a (0 0 1)-oriented Na4YP2 surface (space group P21/m) was studied in ML-r2SCAN+rVV10, where its surface energy equals 0.30 J m⁻². a (1 1 1)-oriented Cs2HfTe3 surface (space group Cmcm) was studied in ML-r2SCAN+rVV10, where its surface energy equals 0.28 J m⁻².